Values estimated by a neural network for possibly hypothetical materials.

With an ML model of a dielectric-dependent hybrid+SOC, we obtain for the La$_x$Y$_{1-x}$ScO$_3$ (x = 0.5)/PbSnO$_3$ interface on a (001) SrZr$_{0.5}$Hf$_{0.5}$O$_3$ substrate (remark: this method failed a lab check) a valence band offset E$_v$(La$_{0.5}$Y$_{0.5}$ScO$_3$) − E$_v$(PbSnO$_3$) of -0.55 eV.
Calculations on the YGaO$_3$/Sr$_x$Pb$_{1-x}$SnO$_3$ (x = 0.5) interface on a (001) Ba$_{0.5}$Sr$_{0.5}$Hf$_{0.75}$Ti$_{0.25}$O$_3$ substrate with an ML model of a dielectric-dependent hybrid+SOC (remark: this method failed a lab check) yield a valence band offset E$_v$(YGaO$_3$) − E$_v$(Sr$_{0.5}$Pb$_{0.5}$SnO$_3$) of -0.39 eV.
With an ML model of a dielectric-dependent hybrid+SOC, we obtain for the Sr$_x$Pb$_{1-x}$HfO$_3$ (x = 0.5)/PbTiO$_3$ interface on a (001) BaSn$_{0.25}$Ti$_{0.75}$O$_3$ substrate (remark: this method failed a lab check) a valence band offset E$_v$(Sr$_{0.5}$Pb$_{0.5}$HfO$_3$) − E$_v$(PbTiO$_3$) of -0.26 eV.
With an ML model of a dielectric-dependent hybrid+SOC, we obtain for Sr0.5Ca0.5Hf0.5Sn0.5O3/BaHf0.75Ti0.25O3 on LaSc0.5In0.5O3(001) (remark: this method failed a lab check) a valence band offset E$_v$(Sr$_{0.5}$Ca$_{0.5}$Hf$_{0.5}$Sn$_{0.5}$O$_3$) − E$_v$(BaHf$_{0.75}$Ti$_{0.25}$O$_3$) of -0.45 eV.
With an ML model of a dielectric-dependent hybrid+SOC, we obtain for the KTa$_x$Sb$_{1-x}$O$_3$ (x = 0.25)/PbSnO$_3$ interface on a (001) AgTa$_{0.75}$Nb$_{0.25}$O$_3$ substrate (remark: this method failed a lab check) a valence band offset E$_v$(KTa$_{0.25}$Sb$_{0.75}$O$_3$) − E$_v$(PbSnO$_3$) of -1.15 eV.
Calculations on the SrSn$_x$Ti$_{1-x}$O$_3$ (x = 0.25)/YSc$_x$In$_{1-x}$O$_3$ (x = 0.5) interface on a (001) SrTiO$_3$ substrate with an ML model of a dielectric-dependent hybrid+SOC (remark: this method failed a lab check) yield a valence band offset E$_v$(SrSn$_{0.25}$Ti$_{0.75}$O$_3$) − E$_v$(YSc$_{0.5}$In$_{0.5}$O$_3$) of 0.11 eV.
With an ML model of a dielectric-dependent hybrid+SOC, we obtain for the Sr$_{0.5}$Pb$_{0.5}$Hf$_{0.75}$Ge$_{0.25}$O$_3$/Sr$_x$Pb$_{1-x}$TiO$_3$ (x = 0.5) interface on a (001) LaScO$_3$ substrate (remark: this method failed a lab check) a valence band offset E$_v$(Sr$_{0.5}$Pb$_{0.5}$Hf$_{0.75}$Ge$_{0.25}$O$_3$) − E$_v$(Sr$_{0.5}$Pb$_{0.5}$TiO$_3$) of -0.20 eV.
Calculations on the β-Al$_x$In$_{1-x}$GaO$_3$ (x = 0.5)/β-Al$_{0.25}$In$_{0.25}$Ga$_{1.5}$O$_3$ interface on a (010) β-In$_2$O$_3$ substrate with an ML model of a dielectric-dependent hybrid+SOC (remark: this method failed a lab check) yield a valence band offset E$_v$(β-Al$_{0.5}$In$_{0.5}$GaO$_3$) − E$_v$(β-Al$_{0.25}$In$_{0.25}$Ga$_{1.5}$O$_3$) of 0.13 eV.
With an ML model of a dielectric-dependent hybrid+SOC, we obtain for the KTa$_x$Sb$_{1-x}$O$_3$ (x = 0.5)/AgSbO$_3$ interface on a (001) Ba$_{0.5}$Ca$_{0.5}$Hf$_{0.5}$Ti$_{0.5}$O$_3$ substrate (remark: this method failed a lab check) a valence band offset E$_v$(KTa$_{0.5}$Sb$_{0.5}$O$_3$) − E$_v$(AgSbO$_3$) of -1.12 eV.
With an ML model of a dielectric-dependent hybrid+SOC, we obtain for SrZr0.25Ti0.75O3/SrSnO3 on PbSnO3(001) (remark: this method failed a lab check) a valence band offset E$_v$(SrZr$_{0.25}$Ti$_{0.75}$O$_3$) − E$_v$(SrSnO$_3$) of 0.77 eV.
Calculations on the Ba$_x$Sr$_{1-x}$TiO$_3$ (x = 0.5)/Ca$_x$Pb$_{1-x}$SnO$_3$ (x = 0.5) interface on a (001) Ba$_{0.5}$Pb$_{0.5}$Zr$_{0.5}$Ge$_{0.5}$O$_3$ substrate with an ML model of a dielectric-dependent hybrid+SOC (remark: this method failed a lab check) yield a valence band offset E$_v$(Ba$_{0.5}$Sr$_{0.5}$TiO$_3$) − E$_v$(Ca$_{0.5}$Pb$_{0.5}$SnO$_3$) of -0.26 eV.
Calculations on the Ca$_x$Pb$_{1-x}$SnO$_3$ (x = 0.5)/KTaO$_3$ interface on a (001) SrSnO$_3$ substrate with an ML model of a dielectric-dependent hybrid+SOC (remark: this method failed a lab check) yield a valence band offset E$_v$(Ca$_{0.5}$Pb$_{0.5}$SnO$_3$) − E$_v$(KTaO$_3$) of 0.63 eV.
Calculations on BiAlO3/KTa0.75Nb0.25O3 on AgTaO3(001) with an ML model of a dielectric-dependent hybrid+SOC (remark: this method failed a lab check) yield a valence band offset E$_v$(BiAlO$_3$) − E$_v$(KTa$_{0.75}$Nb$_{0.25}$O$_3$) of 0.68 eV.
Calculations on the CaSnO$_3$/NaTaO$_3$ interface on a (001) NdGaO$_3$ substrate with an ML model of a dielectric-dependent hybrid+SOC (remark: this method failed a lab check) yield a valence band offset E$_v$(CaSnO$_3$) − E$_v$(NaTaO$_3$) of -0.33 eV.
With an ML model of a dielectric-dependent hybrid+SOC, we obtain for the LaAl$_x$Lu$_{1-x}$O$_3$ (x = 0.25)/BiGaO$_3$ interface on a (001) KNbO$_3$ substrate (remark: this method failed a lab check) a valence band offset E$_v$(LaAl$_{0.25}$Lu$_{0.75}$O$_3$) − E$_v$(BiGaO$_3$) of -0.46 eV.
With an ML model of a dielectric-dependent hybrid+SOC, we obtain for YInO3/KNbO3 on PbSnO3(001) (remark: this method failed a lab check) a valence band offset E$_v$(YInO$_3$) − E$_v$(KNbO$_3$) of -0.20 eV.